Surrogate-model predictions for materials that may not exist (not calculations):

Crystal	Space group	Theory	ε_∞
Mg2Mo3O8	P63mc	ML-DFT-HSE06	5.22
AuNd₂OsO₆	P2₁/c	ML-DFT-HSE06	5.77
ordered Sr₀.₅Ba₁.₅Ge	Pmc2₁	ML-DFT-r2SCAN	15.7
VPSe₄	P1̄	ML-DFT-HSE06	6.93
NaDy3SiS9	P-1	ML-DFT-r2SCAN	5.73
KAg2O4	I41/a	ML-DFT-r2SCAN	7.04
Sr₃Mn₂TiO₉	P6₃/mmc	ML-r²SCAN+U and HSE06	5.66
CsPaB₂O₆	P1̄	ML-r²SCAN+U and HSE06	2.88